The following values are all machine-learning estimates of the named functional's results, rather than calculations or measurements. Some random noise has been added.

Turning to the Al_In substitutional defect next to a single Na atom replacing In in In0.5Ga0.5As, with In and Ga in alternate (001) planes (the real alloy is mostly random), the surrogate HSE06 association energy (energy released on pairing, with all species neutral) amounts to 0.8 eV.
For the dopant segregation energy (positive if the dopant prefers the semiconductor interior to every interface site) for interstitial Ti in the interfacial region of Ni2Ge/Ge(110) (remark: an idealized interface), the surrogate r2SCAN value is -2.7 eV.
Going by surrogate r2SCAN, the interface segregation energy (referenced to the dopant inside the semiconductor, negative if the best interface site attracts it) for the Fe_i defect sitting between the WSi2 film and the Si(001) surface (remark: an idealized interface) should be about -1.7 eV.
Modelling substitutional Bi at the interface of Si(001) with an overlayer of Mo (bcc) (remark: an idealized interface) with surrogate r2SCAN, one finds that the solute segregation energy (energy with the dopant at its preferred interface site less that with it in the semiconductor) is about -0.3 eV.
The value we adopt for the surrogate r2SCAN relaxed work of separation (cost per unit area of detaching the film, with the impurity on the more favourable face) of a layer of Pd(111) on a substrate of PtCoO2(11-20) (delafossite structure) with Cl at 0.33 monolayer coverage sandwiched between them (remark: not checked against measurements) is 0.78 J/m2.
In surrogate HSE06, the pairing energy (isolated neutral defects minus neutral pair, positive if bound) associated with the Ta_Si substitutional defect directly beside Sb substituting for C in 3C-SiC is about 0.04 eV.
According to surrogate r2SCAN+rVV10, the interfacial work of separation (both surfaces relaxed, impurity retained by the one that binds it more strongly) for Y(0001)/TaN(10-11) (ε-TaN structure) with an amount of N equivalent to 0.58 ML between film and substrate (remark: this method has passed no lab check, and failed one on pairs that react) equals 2.9 J/m2.
For a substitutional N atom and the Hf_C substitutional defect on neighbouring sites in C (remark: all defects neutral), we find the surrogate HSE06 defect-pair binding energy to be 2.7 eV.
We report the surrogate HSE06 attachment energy (one extra neutral interstitial joining a neutral cluster, positive if bound) for the complex formed when one Zn atom in an interstitial position joins a vacant site bordered by four Ga in substitutional positions in Si (Fd-3m) as 2.59 eV.
